RbBaTiCl₆ (P1, triclinic) by ML-r2SCAN+U+rVV10 -> hole effective mass m_p* 18.6 m0
a-Ge₀.₀₆As₀.₃Sb₀.₁₅S₀.₄₉ by ML-r2SCAN+D3 (remark: a learned potential made the glass) -> predicted E_g (without band tails) 1.82 eV
Al₆Ga₃Fe₂Ir₃Pt (P4̄c2, tetragonal) by ML-r²SCAN -> plasma frequency 3.16 eV
Li₂MgHfS₄ (C2/m, monoclinic), evaluated at temperature T = 300 K by ML-r2SCAN+rVV10 -> monoisotopic lattice thermal conductivity 3.09 W/m-K
hafnium oxide with a crystalline Hf₃TiC₄ metal gate, with 4.5 interfacial O atoms per nm² by ML-r²SCAN (remark: a learned potential made the glass; this method failed a lab check) -> effective work function (EWF) 3.54 eV
amorphous Al46Si40Ti8Mg6 oxide by ML-HSE06 (remark: a learned potential made the glass) -> predicted bandgap with tail states 4.57 eV
Zn₄V₂O₉ (P2₁, monoclinic), F_O defect by ML-HSE06 (remark: further charges may be stable) -> transition level ε(+1/0) measured from the VBM 2.64 eV
Co₃Ni₉Ir₈Pd₄ (P3̄m1, trigonal) by ML-r²SCAN -> plasma frequency 4.54 eV
TiHfPdAu (P4mm, tetragonal) by ML-r²SCAN -> heat of formation -0.58 eV per atom
Sc₂CuSi₂Ge₂O₁₂ (P1̄, triclinic) by ML-r²SCAN -> hole effective mass m_p* 13.0 m0
CuAlO2 (P63/mmc), Mg on Cu's site by ML-r2SCAN with HSE06 band edges (remark: further charges may be stable) -> transition level ε(+1/0) measured from the VBM 2.61 eV
Zn (I4/mmm, tetragonal), dilute Pt dopant by ML-r²SCAN -> ΔH_sol (elemental solute reference) -1.03 eV